Neither calculated nor measured, every value below is a machine-learned model's estimate of what the named method would find. Some random noise has been added.

Question: For Si2N2O containing Cr substituting for N and the Zr_Si substitutional defect as nearest neighbours, what is the neutral-pair binding energy in estimated HSE06? Answer: 0.6 eV.
Estimated HSE06 predicts the binding energy (neutral pair relative to its separate neutral parts, positive if bound) for Cl on the C sublattice directly beside Na at an interstitial site in 4H-SiC to be 0.86 eV.
The estimated HSE06 pairwise binding energy for the first-neighbour pair formed by one Al atom in an interstitial position and the Pt-on-B substitution in cubic BN (remark: all defects neutral) is 1.7 eV.
Estimated HSE06 pairwise binding energy for CeO2 (Fm-3m) containing a single Ce vacancy and interstitial Li as nearest neighbours (remark: all defects neutral): 4.5 eV.
The estimated HSE06 functional places the binding energy (drop in energy from two distant neutral defects to one neutral pair) for the nearest-neighbour configuration of W occupying one Si site and one F atom in an interstitial position in zircon, ZrSiO4 at 3.7 eV.
Evaluating the binding energy (cost of moving the two defects far apart, all species neutral) for monolayer MoTe2 with the N-on-Mo substitution sitting right next to the Te monovacancy with estimated HSE06 gives 2.4 eV.
Modelling Au at a site normally held by Ca paired with C on the Ca sublattice at nearest-neighbour distance in fluorite CaF2 with estimated HSE06, one finds that the neutral-pair binding energy is about 5.4 eV.
Within the estimated HSE06 approximation, the defect binding energy (pair and separate parts all uncharged, positive means bound) for SrTiO3 (I4/mcm) containing an interstitial Cu atom and the Cr_i defect as nearest neighbours takes the value 0.5 eV.
In the estimated HSE06 description of a single Mo interstitial with an interstitial Cl atom as its nearest neighbour in SnO (P4/nmm), the binding energy (cost of moving the two defects far apart, all species neutral) is 0.2 eV.
Estimated HSE06 predicts the binding energy (energy released when two neutral defects form a neutral pair) for one La atom in place of a host Zn atom with substitutional Y on the Zn site as its nearest neighbour in ZnSe (F-43m) to be 0.24 eV.
Method: estimated HSE06; property: defect-defect binding energy; structure: the Ni_Al substitutional defect immediately neighbouring Co substituting for Al in LaAlO3 (R-3c) (remark: all defects neutral); value: about 0.9 eV.
